Estimated by a model fitted to DFT

hexagonal La2O3, Ni in place of one La atom paired with an O interstitial by estimated HSE06 (remark: shallow levels aren't counted) → +3/+2 thermodynamic level (from VBM) 0.55 eV
diamond cubic Si, Pd occupying one Si site as a nearest neighbour of the Ga_Si substitutional defect by surrogate HSE06 → binding energy with pair and constituents neutral 1.16 eV
In0.5Ga0.5As, with In and Ga in alternate (001) planes (the real alloy is mostly random), Mg on the Ga sublattice directly beside S substituting for As by estimated HSE06 → binding energy (Fermi level at the conduction band's bottom) 0.73 eV
zinc-blende BAs, copper replacing a boron atom beside substitutional carbon on the arsenic sublattice by ML-HSE06 → energy lowering upon pairing, C_As(-1) + Cu_B(0) → C_As–Cu_B(-1) 0.66 eV
orthorhombic NiSi, Ti_Si-V_Si pair by ML-predicted r2SCAN → energy barrier for diffusion (excluding formation) 1.68 eV
baddeleyite (ZrO2), extra K atom between lattice sites and substitutional Ga on the Zr site on neighbouring sites by ML-HSE06 → pair binding energy at total charge +1 0.65 eV
α-quartz SiO2 (P3221), nearest-neighbour configuration of Cu at an interstitial site and an extra F atom between lattice sites by ML-estimated HSE06 (remark: shallow levels aren't counted) → transition level above valence band (0/-2) 6.74 eV
AlN, mobile interstitial Sr with charge +2, wurtzite by ML-estimated r2SCAN → kinetic barrier to long-range diffusion 1.19 eV
3C-SiC, Cl_Si-O_Si pair by surrogate HSE06 (remark: shallow levels aren't counted) → ε(0/-1) − E_V 2.19 eV
InGaZnO4 (P2/m), complex of an As_O substitution and substitutional Fe on the Ga sublattice, an ordered alloy by surrogate HSE06 (remark: shallow levels aren't counted) → 0/-1 charge-state transition energy above the VBM 2.47 eV
polar orthorhombic HfO2, H_i interstitial next to a Mn interstitial by surrogate HSE06 → fixed-charge binding energy for H_i(+1) + Mn_i(+1) → H_i–Mn_i(+2) 0.03 eV
cubic In2O3, As on the O site paired with Hf in place of one In atom by ML-predicted HSE06 → pair binding energy for a Fermi level at the host's own trapped hole's level -1.52 eV
Sc2O3 (Ia-3), 0 state of the interstitial Mn atom, bixbyite by ML-predicted r2SCAN → activation energy for migration 0.82 eV
θ-Al2O3, nearest-neighbour pair of a single Si atom replacing Al and the Zr_Al substitutional defect by estimated HSE06 (remark: shallow levels aren't counted) → ε(+2/+1) measured down from the conduction band edge 1.79 eV
WSe2 (P63/mmc), +1 state of Cr on interstitial sites, bulk 2H by surrogate r2SCAN → migration energy 1.05 eV
zinc-blende GaP, one Ni atom in place of a host Ga atom next to the Li interstitial by ML-HSE06 → equilibrium binding energy at the valence band's top 0.14 eV
HfZrO4 (Pc), nearest-neighbour pair of a vacancy on the Zr sublattice and a single Cu atom replacing Zr, an ordered alloy by ML-estimated HSE06 → binding energy (positive if they attract) (Cu_Zr(-1) + v_Zr(-1) → Cu_Zr–v_Zr(-2)) 1.15 eV
zinc-blende GaSb (F-43m), Ag_Ga-Ga_i complex by ML-HSE06 (remark: shallow levels aren't counted) → transition level above valence band (+1/-1) 0.51 eV
YOF (R-3m), interstitial Ru carrying total charge +1, rhombohedral by ML-predicted HSE06 → migration enthalpy 2.13 eV
quartz-type GeO2, Al_Ge-In_Ge pair by estimated HSE06 → binding energy for all-neutral constituents 0.77 eV
GaN, Zr atom at an interstitial site [+2], wurtzite by estimated HSE06 → long-range migration barrier 1.83 eV
β-Ga2O3 (C2/m), Sb on the Ga sublattice in the first coordination shell of the Cu-on-Ga substitution by surrogate HSE06 (remark: shallow levels aren't counted) → +1/0 ionization level above the VBM 2.08 eV
wurtzite ZnO, Be substituting for Zn and one Te atom in place of a host O atom side by side by ML-estimated HSE06 → binding energy (positive if they attract) (Fermi level at the conduction band's bottom) 0.68 eV
zinc-blende CdTe (F-43m), 1NN complex of the K_i defect with one Cu atom in an interstitial position by estimated HSE06 (remark: shallow levels aren't counted) → position of the +2/0 level above the VBM 1.49 eV